Estimated by a model fitted to DFT

cuprite Cu₂O, migration of the Ti interstitial, +2 charge state by ML-estimated DFT-r2SCAN -> migration barrier 0.44 eV
β-Ga₂O₃, complex of Ga-site Si and Ni at an interstitial site by ML-estimated DFT-HSE06 (remark: shallow levels aren't counted) -> E_c − ε(+/2+) 1.35 eV
HfO2 (space group Pca21), La on Hf's site next to interstitial O by ML-predicted DFT-HSE06 (remark: shallow levels aren't counted) -> ε(3-/-) − E_v 2.42 eV
GaN, complex of Ga-site Cu and a missing Ga atom by surrogate DFT-HSE06 -> binding energy E_b for Cu_Ga× + v_Ga• ⇌ (Cu_Ga–v_Ga)• (positive = bound) 1.47 eV
InP, complex of In-site As and In-site Sn by surrogate DFT-HSE06 (remark: shallow levels aren't counted) -> ε(2+/3+) − E_v 0.31 eV
YOF (space group R-3m), Pt migration by the interstitial mechanism, rhombohedral, charge 0 by ML-estimated DFT-r2SCAN -> migration barrier 1.43 eV
GaAs, complex of Ga-site Mo and a missing As atom by ML-predicted DFT-HSE06 -> binding energy E_b for neutral pair from neutral constituents (positive = bound) 1.56 eV
rock-salt TiC, v_Ti-mediated Zr_Ti diffusion by estimated DFT-r2SCAN -> migration barrier 5.16 eV
monoclinic HfZrO₄ (space group Pc), complex of Hf-site Ti and Zr-site W, compositionally ordered alloy by surrogate DFT-HSE06 -> binding energy E_b for Ti_Hf′ + W_Zr× ⇌ (Ti_Hf–W_Zr)′ (positive = bound) 0.1 eV
zinc-blende SiC, complex of Si-site Y and Fe at an interstitial site by ML-DFT-HSE06 (remark: shallow levels aren't counted) -> ε(+/2+) − E_v 0.5 eV
monoclinic InGaZnO₄ (space group P2/m), complex of Ga-site Ta and F at an interstitial site, compositionally ordered alloy by surrogate DFT-HSE06 -> binding energy E_b for Ta_Ga•• + Fᵢ× ⇌ (Ta_Ga–Fᵢ)•• (positive = bound) 0.33 eV
bixbyite In2O3 (space group Ia-3), F on O's site next to Te on O's site by ML-estimated DFT-HSE06 -> binding energy E_b for F_O• + Te_O•••• ⇌ (F_O–Te_O)••••• (positive = bound) -0.89 eV
hexagonal La₂O₃, complex of La-site Ag and O-site Se by surrogate DFT-HSE06 -> binding energy E_b for Ag_La× + Se_O•••• ⇌ (Ag_La–Se_O)•••• (positive = bound) 2.95 eV
MgO, complex of Mg-site Li and Mg-site Nb by ML-estimated DFT-HSE06 -> binding energy E_b for neutral pair from neutral constituents (positive = bound) 5.55 eV
β-Si₃N₄ (space group P6₃/m), complex of Si-site C and Li at an interstitial site by ML-predicted DFT-HSE06 -> binding energy E_b for C_Si′ + Liᵢ• ⇌ (C_Si–Liᵢ)× (positive = bound) 2.04 eV
ordered zinc-blende SiGe, migration of the Ru interstitial, +1 charge state by ML-predicted DFT-r2SCAN -> migration barrier 0.99 eV
GaSb, migration of the Mn interstitial, neutral by ML-estimated DFT-HSE06 -> migration barrier 0.34 eV
tetragonal SnO, complex of Sn-site Ag and Sn-site Nb by ML-estimated DFT-HSE06 -> binding energy E_b for Ag_Sn′ + Nb_Sn• ⇌ (Ag_Sn–Nb_Sn)× (positive = bound) 0.36 eV
molybdenite (MoS₂) (space group P6₃/mmc), complex of S-site Te and O at an interstitial site by surrogate DFT-HSE06 -> binding energy E_b for Fermi energy at the conduction band edge (positive = bound) -0.09 eV
AlN, complex of N-site Cl and Li at an interstitial site by surrogate DFT-HSE06 (remark: shallow levels aren't counted) -> ε(-/0) − E_v 5.55 eV
alpha-quartz SiO₂ (space group P3₂21), complex of Si-site Lu and N at an interstitial site by estimated DFT-HSE06 -> binding energy E_b for Fermi energy at the conduction band edge (positive = bound) -0.73 eV
CdTe, complex of Cd-site Fe and Cd-site Re by ML-estimated DFT-HSE06 -> binding energy E_b for Fe_Cd× + Re_Cd• ⇌ (Fe_Cd–Re_Cd)• (positive = bound) 0.16 eV
cubic Y₂O₃ (space group Ia3̄), complex of Y-site Cd and Li at an interstitial site by ML-estimated DFT-HSE06 -> binding energy E_b for Cd_Y• + Liᵢ• ⇌ (Cd_Y–Liᵢ)•• (positive = bound) 0.18 eV
zinc-blende GaP (space group F-43m), Nb on Ga's site next to interstitial Li by estimated DFT-HSE06 -> binding energy E_b for neutral pair from neutral constituents (positive = bound) 0.77 eV